Surrogate-model predictions

ML-predicted r²SCAN+rVV10 predicts that P63/mmc Hf2S(10-10) on Pm-3m PrB6(111) has a work of separation (WoS) of 1.59 J m-2.
ML-predicted r²SCAN+rVV10 predicts that tetragonal tellurium dioxide (100) on top of zircon-type NbBO4(110) has a work of separation (WoS) of 0.19 J m-2.
ML-predicted r²SCAN+rVV10 gives P63/mmc V2AlC(10-10) on Pnma GeS(100) (remark: this method failed a lab check: work of separation) a work of separation (WoS) of 0.96 J m-2.
ML-predicted r²SCAN+rVV10 gives MAX-phase Ti2AlN(10-10) on top of hexagonal SrAg5(10-10) a work of separation (WoS) of 1.53 J m-2.